Machine-learning estimates, not calculations

When I-42d CuAlTe2(001) on F-43m CdS(110) is calculated with surrogate r2SCAN+rVV10, the work of interfacial separation is 0.46 J m-2.